# A fitted model's guesses for known or invented materials

amorphous Zr0.9Zn0.1O1.9 on a 4H-SiC substrate was studied in ML-r2SCAN with hybrid band edges (remark: a learned potential made the glass; this method failed a lab check), where its conduction band offset (CBO, Zr0.9Zn0.1O1.9 minus 4H-SiC) equals 0.33 eV.

Within ML-r2SCAN with hybrid band edges, amorphous Sc0.8Al0.2O1.5 on an InAlAs2 substrate (remark: a learned potential made the glass; this method failed a lab check) is found to have a conduction band offset (CBO, Sc0.8Al0.2O1.5 minus InAlAs2) of 1.92 eV.